Estimated by a model fitted to DFT

estimated r2SCAN+rVV10 predicts that cubic LaRu₂(100) covered by cubic YPt₃(100) has a work of separation of 3.98 J/m².
estimated r2SCAN+rVV10 gives rhombohedral NaLuS₂(101̄4) covered by tetragonal YSi₂(001) (remark: this method failed a lab check: work of separation) a work of separation of 0.76 J/m².
estimated r2SCAN+rVV10 gives NiAl(110) on MoN(0001) (δ-MoN structure) (remark: this method has passed no lab check, and failed one on pairs that react) a work of separation of 2.89 J/m².
estimated r2SCAN+rVV10 predicts that trigonal TiTe₂(0001) covered by hexagonal ZrTe(101̄1) has a work of separation of 1.33 J/m².